Estimates for ideal, clean interfaces

estimated r2SCAN+rVV10 run on C2/m NbSb2(10-1)/I4/mmm Na2HgO2(001) (remark: this method failed a lab check: work of separation) finished: ideal work of separation (W_sep) = 0.31 J m⁻²